At the ML-DFT-r2SCAN level, a-SiO2/(Gd,Te)O_x/a-HfO2 (Gd:Te = 75:25 in the interlayer) (remark: a learned potential made the glass; this method failed a lab check; the HfO2 is largely crystalline) shows a threshold shift of -0.466 V.

At the ML-DFT-r2SCAN level, amorphous SiO2/HfO2 with an oxide layer of 50% Ba and 50% Zr (remark: a learned potential made the glass; this method failed a lab check; the HfO2 is largely crystalline) shows a threshold shift of -0.860 V.

According to ML-DFT-r2SCAN, a-SiO2/(Zr,Th)O_x/a-HfO2 (Zr:Th = 75:25 in the interlayer) (remark: a learned potential made the glass; this method failed a lab check; the HfO2 is largely crystalline) has a threshold shift of -0.177 V.

At the ML-DFT-r2SCAN level, a-SiO2/(Be,Ho)O_x/a-HfO2 (interlayer with Be:Ho = 50:50 and 10.9×10¹⁴ cations cm⁻²) (remark: a learned potential made the glass; this method failed a lab check; the HfO2 is largely crystalline) shows a threshold shift of -0.183 V.

At the ML-DFT-r2SCAN level, a-SiO2/(Ho,W)O_x/a-HfO2 (Ho:W = 50:50 in the interlayer) (remark: a learned potential made the glass; this method failed a lab check; the HfO2 is largely crystalline) shows a threshold shift of -0.187 V.

According to ML-DFT-r2SCAN, a-SiO2/(Ti,U)O_x/a-HfO2 (Ti:U = 75:25 in the interlayer) (remark: a learned potential made the glass; this method failed a lab check; the HfO2 is largely crystalline) has a threshold shift of -0.181 V.

According to ML-DFT-r2SCAN, an amorphous SiO2/HfO2 stack with a layer of bismuth oxide at a cation areal density of 10.9×10¹⁴ cm⁻² (remark: a learned potential made the glass; this method failed a lab check; the HfO2 is largely crystalline) has a threshold shift of -0.719 V.

According to ML-DFT-r2SCAN, a-SiO2/(Ag,Sm)O_x/a-HfO2 (Ag:Sm = 75:25 in the interlayer) (remark: a learned potential made the glass; this method failed a lab check; the HfO2 is largely crystalline) has a threshold shift of -0.882 V.

At the ML-DFT-r2SCAN level, a-SiO2/(Po,Ag)O_x/a-HfO2 (Po:Ag = 75:25 in the interlayer) (remark: a learned potential made the glass; this method failed a lab check; the HfO2 is largely crystalline) shows a threshold shift of -0.879 V.

According to ML-DFT-r2SCAN, a-SiO2/(Lu,Mo)O_x/a-HfO2 (Lu:Mo = 50:50 in the interlayer) (remark: a learned potential made the glass; this method failed a lab check; the HfO2 is largely crystalline) has a threshold shift of -0.119 V.

At the ML-DFT-r2SCAN level, a-SiO2/(U,Mo)O_x/a-HfO2 (U:Mo = 75:25 in the interlayer) (remark: a learned potential made the glass; this method failed a lab check; the HfO2 is largely crystalline) shows a threshold shift of -0.253 V.

At the ML-DFT-r2SCAN level, a-SiO2/(Sc,Li)O_x/a-HfO2 (Sc:Li = 75:25 in the interlayer) (remark: a learned potential made the glass; this method failed a lab check; the HfO2 is largely crystalline) shows a threshold shift of -0.406 V.

According to ML-DFT-r2SCAN, a-SiO2/(P,Te)O_x/a-HfO2 (P:Te = 50:50 in the interlayer) (remark: a learned potential made the glass; this method failed a lab check; the HfO2 is largely crystalline) has a threshold shift of -0.854 V.

According to ML-DFT-r2SCAN, a-SiO2/(Cs,Ca)O_x/a-HfO2 (Cs:Ca = 75:25 in the interlayer) (remark: a learned potential made the glass; this method failed a lab check; the HfO2 is largely crystalline) has a threshold shift of -1.981 V.

According to ML-DFT-r2SCAN, a-SiO2/(Sn,Be)O_x/a-HfO2 (Sn:Be = 75:25 in the interlayer) (remark: a learned potential made the glass; this method failed a lab check; the HfO2 is largely crystalline) has a threshold shift of 0.003 V.

At the ML-DFT-r2SCAN level, a-SiO2/(Al,P)O_x/a-HfO2 (Al:P = 50:50 in the interlayer) (remark: a learned potential made the glass; this method failed a lab check; the HfO2 is largely crystalline) shows a threshold shift of -0.103 V.

At the ML-DFT-r2SCAN level, a-SiO2/(Ti,Ba)O_x/a-HfO2 (Ti:Ba = 75:25 in the interlayer) (remark: a learned potential made the glass; this method failed a lab check; the HfO2 is largely crystalline) shows a threshold shift of -0.495 V.

According to ML-DFT-r2SCAN, a-SiO2/(Tc,Th)O_x/a-HfO2 (Tc:Th = 75:25 in the interlayer) (remark: a learned potential made the glass; this method failed a lab check; the HfO2 is largely crystalline) has a threshold shift of -0.233 V.

At the ML-DFT-r2SCAN level, amorphous SiO2/HfO2 with an oxide layer of 75% Gd and 25% Ac (remark: a learned potential made the glass; this method failed a lab check; the HfO2 is largely crystalline) shows a threshold shift of -0.498 V.

According to ML-DFT-r2SCAN, a-SiO2/(Ge,Y)O_x/a-HfO2 (Ge:Y = 50:50 in the interlayer) (remark: a learned potential made the glass; this method failed a lab check; the HfO2 is largely crystalline) has a threshold shift of -0.190 V.

According to ML-DFT-r2SCAN, a-SiO2/(Ce,Ti)O_x/a-HfO2 (Ce:Ti = 75:25 in the interlayer) (remark: a learned potential made the glass; this method failed a lab check; the HfO2 is largely crystalline) has a threshold shift of -0.449 V.

At the ML-DFT-r2SCAN level, a-SiO2/(P,Y)O_x/a-HfO2 (P:Y = 75:25 in the interlayer) (remark: a learned potential made the glass; this method failed a lab check; the HfO2 is largely crystalline) shows a threshold shift of -0.414 V.

At the ML-DFT-r2SCAN level, a-SiO2/(In,Be)O_x/a-HfO2 (In:Be = 75:25 in the interlayer) (remark: a learned potential made the glass; this method failed a lab check; the HfO2 is largely crystalline) shows a threshold shift of -0.110 V.

According to ML-DFT-r2SCAN, a-SiO2/(Be,P)O_x/a-HfO2 (Be:P = 50:50 in the interlayer) (remark: a learned potential made the glass; this method failed a lab check; the HfO2 is largely crystalline) has a threshold shift of -0.133 V.